Surrogate-model predictions

Formula  Functional  Ideal work of separation (W_sep) [J/m2]
P63/mmc PtSb(10-10) on Fm-3m Pd(100)  ML-estimated r2SCAN+rVV10  2.8